Machine-learning estimates, not calculations

monoclinic HfO2 [P21/c], H_i defect and the Zr-on-Hf substitution on neighbouring sites by surrogate HSE06 => binding energy (positive if they attract) (Zr_Hf(0) + H_i(+1) → Zr_Hf–H_i(+1)) 0.01 eV
α-quartz SiO2 [P3221], nearest-neighbour configuration of one O atom in an interstitial position and K at an interstitial site by estimated HSE06 => binding energy of the 0 complex 1.7 eV
β-Ga2O3, C at an O site paired with a F atom at an interstitial site by ML-predicted HSE06 => binding energy (Fermi level at the host's own trapped hole's level) 0.97 eV
3C-GaP, N replacing a P atom paired with Y on the Ga site by ML-predicted HSE06 => Fermi-level-dependent binding energy at the valence band's top 0.61 eV
wurtzite GaN [P63mc], Na_i interstitial beside interstitial Be by surrogate HSE06 => defect-pair binding energy for Be_i(+2) + Na_i(+1) + 2 e⁻ → Be_i–Na_i(+1) -0.13 eV
sinoite (Si2N2O), In_Si-Na_i pair by ML-predicted HSE06 => fixed-charge binding energy for In_Si(-1) + Na_i(+1) → In_Si–Na_i(0) 1.06 eV
crystalline InGaZnO4, with Ga and Zn ordered in rows, one Ti atom in place of a host Zn atom next to an empty Ga lattice site by surrogate HSE06 => energy gain upon Ti_Zn(+2) + v_Ga(0) → Ti_Zn–v_Ga(+2) 0.44 eV
monoclinic ZrO2, Si occupying one Zr site adjacent to Cu at a site normally held by Zr by ML-HSE06 => pair binding energy (Cu_Zr(-1) + Si_Zr(0) → Cu_Zr–Si_Zr(-1)) 0.98 eV
tetragonal SrTiO3, single La atom replacing Sr next to Fe substituting for Ti by estimated HSE06 => charge-conserving binding energy for Fe_Ti(+1) + La_Sr(+1) → Fe_Ti–La_Sr(+2) -0.08 eV
alpha-Al2O3 [R-3c], one H atom in an interstitial position with Li on the Al sublattice as its nearest neighbour by ML-HSE06 => neutral binding energy 6.26 eV
4H-SiC, phosphorus at a carbon site paired with selenium on the carbon site by ML-predicted HSE06 => neutral complex dissociation energy -0.07 eV
β-Si3N4, nearest-neighbor pair of substitutional Mg on the Si sublattice and As substituting for Si by ML-predicted HSE06 => defect-pair binding energy for As_Si(+1) + Mg_Si(-1) → As_Si–Mg_Si(0) 0.85 eV
rhombohedral LaAlO3 [R-3c], As_O substitution paired with a N atom occupying an O site by ML-predicted HSE06 => binding energy (positive if they attract) (As_O(+1) + N_O(0) → As_O–N_O(+1)) 1.49 eV
bixbyite Y₂O₃, complex of vanadium at an interstitial site and F substituting for O by ML-estimated HSE06 => association energy (positive if bound) for F_O[1+] + vanadiumᵢ[0] ⇌ (F_O–vanadiumᵢ)[1+] 0.16 eV
zircon-type HfSiO4, complex of substitutional arsenic on the hafnium sublattice and iron substituting for hafnium by surrogate HSE06 => binding energy of the -2 complex -0.09 eV
zinc-blende InP, first-neighbour pair formed by the Mg-on-In substitution and the La-on-In substitution by estimated HSE06 => binding energy in the neutral charge state 0.03 eV
rutile GeO2, N_O-Cr_i pair by ML-HSE06 => complex binding energy with E_F at the conduction band's bottom 0.74 eV
zinc-blende GaSb, extra Cu atom between lattice sites in the first coordination shell of one H atom in an interstitial position by surrogate HSE06 => equilibrium binding energy at mid-gap 0.47 eV
SiGe, ordered as zinc blende (the real alloy is random), In on Si's site next to S on Si's site by surrogate HSE06 => fixed-charge binding energy for In_Si(-1) + S_Si(+2) → In_Si–S_Si(+1) 0.66 eV
hexagonal La2O3, Mg_La substitution next to Y substituting for La by ML-HSE06 => binding energy (positive if they attract) (Fermi level at mid-gap) 0.13 eV
wurtzite BeO, B_Be-Na_Be complex by estimated HSE06 => charge-neutral pair binding energy 8 eV
wurtzite AlN [P63mc], extra, interstitial H atom paired with an extra, interstitial N atom by ML-HSE06 => binding energy (Fermi level at mid-gap) 2.5 eV
wurtzite ZnO [P63mc], Mg-on-Zn substitution next to one Y atom in place of a host Zn atom by ML-HSE06 => association energy for Mg_Zn(0) + Y_Zn(+1) → Mg_Zn–Y_Zn(+1) 0.01 eV
HfZrO4 [Pc], interstitial N as a nearest neighbour of C substituting for O, an ordered alloy by estimated HSE06 => binding energy (positive if they attract) (Fermi level at the conduction band's bottom) -0.04 eV